# Estimates from a network trained on simulations for real and hypothetical materials (not first-principles results)

According to ML-r2SCAN+rVV10, the neutral O vacancy in Sr2PdGeO6 (Fm-3m) (in the oxygen-rich limit) has a formation energy of 1.44 eV.
At the ML-r2SCAN+rVV10 level, amorphous Ge-Bi-Se-Si (35 at.% Bi, 16 at.% Se and 12 at.% Si, balance Ge) (remark: a learned potential made the glass) shows a formation energy of 0.03 eV/atom.